Machine-learning estimates (not calculations)

Tl$_2$ZrSe$_3$ in P2$_1$/m
functional: ML-r2SCAN and r2SCAN+rVV10
ε$_s$: 28.4

Co$_3$GaAl$_2$ in P4/mmm
functional: ML-DFT (PBEsol)
G-modulus: 117 GPa

EuPd$_2$P$_2$ in I4/mmm, (301) facet
functional: ML-DFT (r2SCAN)
surface energy γ: 0.99 J/m2

V4In2Ni27Sn6Pd9 in P4/mmm
functional: ML-DFT (r2SCAN)
Drude plasma energy ħΩ_p: 2.28 eV

melt-quenched amorphous Ge$_{27}$As$_{38}$Se$_{16}$S$_{19}$
functional: ML-r2SCAN+rVV10
remark: a learned potential made the glass
modulus of elasticity in tension: 28.4 GPa

amorphous In40Ga30W16Sn14 oxide
functional: ML-r2SCAN with HSE06's shift
remark: a learned potential made the glass; this method failed a lab check
estimated Tauc gap: 3.39 eV

Sr2ZnIn2 in C2/m
functional: ML-DFT (r2SCAN)
Drude plasma energy ħΩ_p: 3.09 eV

rubidium trimolybdate in C2/c, neutral missing O atom, O-rich
functional: ML-DFT (r2SCAN)
ΔE$_f$: 3.57 eV

NaBr (100)/SrMoO$_4$ (001)
functional: ML-r2SCAN+rVV10 with HSE06 band edges
valence band step from the substrate to the film: 1.16 eV

AgGa4GeSb3 in P-43m
functional: ML-r2SCAN+D4
G-modulus: 29.2 GPa

Ta(110) on LiYF4(112) (scheelite structure)
functional: ML-r2SCAN+rVV10
remark: this method failed a lab check
interfacial cleavage energy: 0.77 J/m2

amorphous Ge72Ti18Ga10 oxide
functional: ML-hybrid DFT (HSE06)
remark: a learned potential made the glass
estimated E$_g$ (with band tails): 4.63 eV

AlSnF$_7$ in P3$_1$21, interstitial Al
functional: ML-hybrid DFT (HSE06)
remark: further charges may be stable
charge-state transition level (0/-) referenced to the VBM: 6.35 eV

Y$_2$Ru$_3$Cu in R$\bar{3}$m, (0001) facet
functional: ML-DFT (r2SCAN)
work function Φ: 2.75 eV

BAl2P3 in Cc, P on B's site
functional: ML-DD-RSH-CAM
remark: further charges may be stable
charge-state transition level (0/-) referenced to the VBM: 2.09 eV

Ta$_2$Ir$_6$C in Fm$\bar{3}$m
functional: ML-DFT (r2SCAN)
bulk resistivity at room temperature: 26.2 μΩ·cm

Ca$_4$SiAg$_2$Ge in P1, (10$\bar{2}$) facet
functional: ML-r2SCAN+rVV10
work function Φ: 2.96 eV

melt-quenched amorphous Ge$_{11}$Sb$_{33}$Se$_6$S$_{50}$
functional: ML-r2SCAN+rVV10
remark: a learned potential made the glass
energy of formation ΔE$_f$: -0.19 eV atom⁻¹

nickel dichromate in P6$_3$/m
functional: ML-r2SCAN+U+rVV10
G-modulus: 23.7 GPa

melt-quenched amorphous 49SiO$_2$·25BaO·26GeO$_2$
functional: ML-r2SCAN with HSE06's shift
remark: a learned potential made the glass; this method failed a lab check
estimated Tauc gap: 5.47 eV

Hf$_{12}$In$_6$Si$_2$Sn$_2$Bi$_5$ in P4/mmm, (001) facet
functional: ML-DFT (r2SCAN)
surface energy γ: 0.14 J/m2

La$_2$TeO$_5$ in P2$_1$/c
functional: ML-DFT (r2SCAN)
bulk modulus: 70 GPa

Sc (0001)/1L InSe contact
functional: ML-r2SCAN+rVV10 with HSE06 band edges
remark: this method failed a lab check
n-type barrier height: 0.91 eV

SrCu$_2$Te$_2$ in P$\bar{3}$m1, (01$\bar{1}$3) facet
functional: ML-r2SCAN+rVV10
surface energy γ: 0.45 J/m2

TaPd$_3$/Si (001) stack
functional: ML-r2SCAN with HSE06 band edges
remark: this method failed a lab check
n-type barrier height: 0.57 eV

Ag$_3$CuCl$_4$ in Pmn2$_1$, (120) facet
functional: ML-r2SCAN+rVV10
ionization potential (IP): 5.66 eV

Rh$_2$ZrSb in P6$_3$/mmc
functional: ML-PBEsol + SOC
bulk resistivity at room temperature: 52 μΩ·cm

BaSrYNbO6 in P2
functional: ML-r2SCAN+U
average electron effective mass: 0.93 mₑ

NdMoO$_4$Br in P$\bar{1}$, Mn atom occupying a Mo lattice site
functional: ML-hybrid DFT (HSE06)
remark: further charges may be stable; 4f levels left out
charge-state transition level (0/-) referenced to the VBM: 0.69 eV

Sm2Bi2Cd in Amm2
functional: ML-r2SCAN+rVV10
bulk modulus: 61 GPa

melt-quenched amorphous 37Ga$_2$O$_3$·63ZnO
functional: ML-r2SCAN+rVV10
remark: a learned potential made the glass
modulus of elasticity in tension: 98 GPa

a-Co$_{61}$Ni$_{23}$B$_{16}$
functional: ML-DFT (r2SCAN)
remark: a learned potential made the glass; the modulus is about 15% above a fully relaxed glass's
modulus of elasticity in tension: 157 GPa